About these data: all values are estimated by a machine-learned model of the named method and are neither calculated nor measured. Some random noise has been added.

Note that the ML-HSE06 neutral complex binding energy for a pair of adjacent defects in hafnon, HfSiO4 comprising one Zn atom in place of a host Hf atom and the Ag interstitial is 6.6 eV.
Within ML-HSE06, the binding energy (drop in energy from two distant neutral defects to one neutral pair) for the H interstitial and Mn on the Zn sublattice side by side in ZnSe comes to about 2.0 eV.
If ML-HSE06 is used for wurtzite GaN containing an interstitial Cr atom and a single vanadium interstitial as nearest neighbours (remark: all defects neutral), the resulting pair binding energy is 2.3 eV.
Here the minimum segregation energy (interface minus semiconductor interior, at the most favourable site) for Bi at a site normally held by Si at the interface that Si(001) forms with Tl (hcp) (remark: an idealized interface) is given by ML-r2SCAN as -2.1 eV.
Q: What is the ML-r2SCAN+rVV10 interfacial work of separation (both surfaces relaxed, impurity retained by the one that binds it more strongly) for an interface holding 6.8 atoms/nm² of Ti between Cu(001) and corundum-type Al2O3(0001) (remark: this method failed a lab check: a work of adhesion's change between two substrates)? A: 3.25 J/m2.
Q: What is the ML-HSE06 interstitial-to-cluster binding energy for a single Na interstitial trapped by a vacancy with one N on neighbouring lattice sites in germanium (remark: all defects neutral)? A: 2.4 eV.
The impurity-modified work of separation for Cu3Au(111) bonded to CrB-type VB(101) with an amount of F equivalent to 0.42 ML in between (remark: this method has passed no lab check, and failed one on pairs that react), according to ML-r2SCAN+rVV10, is about 1.2 J/m².
We report the ML-r2SCAN relaxed work of separation for the Pt(111)/B-ended rhenium diboride-type ReB2(0001) interface with Mg at 3/4 monolayer coverage (remark: not checked against measurements) as about 2.3 J/m².
In this work, the binding energy for interstitial Cr in the first coordination shell of one Cu atom in an interstitial position in ZnSe (remark: all defects neutral) at the ML-HSE06 level is about 0.69 eV.
We report the ML-HSE06 defect-pair binding energy for H on the P sublattice next to the Ta-on-In substitution in zinc-blende InP (remark: all defects neutral) as 0.75 eV.
Evaluating the binding energy for ZnS (F-43m) with an extra Mo atom between lattice sites sitting right next to an extra Ru atom between lattice sites (remark: all defects neutral) with ML-HSE06 gives about 2.1 eV.
The table lists the ML-r2SCAN work of separation for ThO2(111) (fluorite structure) covered first with N impurities at 1.1e15 cm⁻² and then with Rh(111) (remark: not checked against measurements) as about 0.60 J/m2.
Checked the ML-r2SCAN interface segregation energy for the SrSi/Si(110) heterointerface hosting an interstitial S atom (remark: an idealized interface) and got about -3.33 eV.
Next is the Ta(110)/baddeleyite-type HfO2(-111) interface after the addition of Cl at 3/4 monolayer coverage (remark: this method failed a lab check: a work of adhesion's change between two substrates), where ML-r2SCAN+rVV10 puts the relaxed work of separation (cost per unit area of detaching the film, with the impurity on the more favourable face) at 0.5 J/m2.
System: one Cr atom in an interstitial position at the interface between Os (hcp) and Si(110) (remark: an idealized interface); functional: ML-r2SCAN; segregation energy (minimum dopant energy over interface sites minus its energy within the semiconductor): -1.5 eV.
The value we adopt for the ML-HSE06 binding energy (drop in energy from two distant neutral defects to one neutral pair) of the 1NN complex of Bi on the Ge sublattice with a single Pt atom replacing Si in SiGe (F-43m) is 1.8 eV.
The ML-r2SCAN+rVV10 data give the impurity-modified work of separation for Mg(0001) bonded to TiB(210) (FeB structure) with 8.9e14 atoms/cm² of O in between (remark: this method has passed no lab check, and failed one on pairs that react) as about 1.3 J/m².
According to ML-HSE06, the binding energy (neutral pair relative to its separate neutral parts, positive if bound) for the centre in crystalline InGaZnO4, with Ga and Zn ordered in rows resulting from the capture of interstitial S by a vacancy left by a missing In atom equals about 6.37 eV.
